| Compound | Space group | Method | Absorption of a small sphere in water (400 to 700 nm) [μm²/μm³] |
|---|---|---|---|
| strontium calcium indium antimonide SrCa2In5Sb7 | C2/m, no. 12 | ML-r²SCAN+rVV10 | 8.85 |
| calcium iridium titanium silicide Ca2Ir4TiSi3 | P-4m2, no. 115 | ML-r2SCAN | 13.7 |